Surrogate-model predictions

[ML-DFT-HSE06] theta-Al2O3, H_i-Ni_i associate: association energy (H_i^• + Ni_i^• -> (H_i–Ni_i)^••, > 0 is attractive) = -0.45 eV
[estimated DFT-HSE06] monoclinic HfO2, S_O-Y_Hf associate: association energy (S_O^•••• + Y_Hf′ -> (S_O–Y_Hf)^•••, > 0 is attractive) = 1.22 eV